1. a-Hf₇₈Zr₈P₁₄ (at.%): ML-DFT (r2SCAN) (remark: a learned potential made the glass) density ρ 12.60 g cm⁻³